Surrogate-model predictions for real and hypothetical materials

Within ML-r2SCAN+rVV10, a neutral V$_\text{S}$ center in KBiCu$_2$S$_3$ (space group P$\bar{1}$) (under sulfur-rich conditions) is found to have a defect formation enthalpy ΔH$_f$ of 1.98 eV. Within ML-r2SCAN with HSE06 band edges, Sc on La's site in La6WO12 (space group R-3) (in the growth that favours it most) (remark: further charges may be stable) is found to have a ΔH$_f$ (E$_F$ = E$_{VBM}$ + E$_g$/2) of 0.86 eV. Rb$_4$LiLaMo$_2$P$_8$O$_{30}$ (space group P3) was studied in ML-DFT (r2SCAN), where its estimated E$_{gap}$ equals 2.20 eV. Within ML-DFT (r2SCAN), silica with a Sb$_3$Ir overlayer (remark: a learned potential made the glass; this method failed a lab check) is found to have an effective work function of 4.47 eV. Within ML-hybrid DFT (HSE06), S on Na's site in Na2SO4 (space group Cmcm) (remark: further charges may be stable) is found to have a (0/−) charge transition level above the VBM of 4.42 eV. InAlAs (62.5% In)/Hg$_{0.1875}$Zn$_{0.6875}$Mg$_{0.125}$Se, strained to InP (110) was studied in ML-HSE06+SOC (remark: this method failed a lab check), where its VBM of In$_{0.625}$Al$_{0.375}$As relative to Hg$_{0.1875}$Zn$_{0.6875}$Mg$_{0.125}$Se equals 0.66 eV. Within ML-r2SCAN with HSE06 band edges, a K$_\text{F}$ center in Cs$_2$KGaF$_6$ (space group R$\bar{3}$m) (in the growth limit that most favours this defect) (remark: further charges may be stable) is found to have a ΔH$_f$ (E$_F$ = E$_{VBM}$ + E$_g$/2) of 1.18 eV. A neutral V$_\text{Bi}$ center in Bi$_2$Sc$_4$O$_9$ (space group Pbam) (under bismuth-rich conditions) was studied in ML-DFT (r2SCAN), where its defect formation enthalpy ΔH$_f$ equals 6.20 eV. YZnInSe3 (space group Pnma) (at 300 K) was studied in ML-r2SCAN+rVV10, where its monoisotopic lattice thermal conductivity equals 0.69 W m-1 K-1. Within ML-r2SCAN with HSE06 band edges, an O$_\text{i}$ center in CoGaO$_3$ (space group R3c) (in the growth limit that most favours this defect) (remark: further charges may be stable) is found to have a ΔH$_f$ (E$_F$ = E$_{VBM}$ + E$_g$/2) of 4.44 eV. Within ML-DFT (r2SCAN), melt-quenched amorphous Cu$_{68}$Ni$_{32}$ (remark: a learned potential made the glass) is found to have a density (d) of 8.96 g/cc. zirconia with a crystalline MgMo overlayer was studied in ML-DFT (r2SCAN) (remark: a learned potential made the glass), where its unrelaxed work of separation equals 2.76 J/m².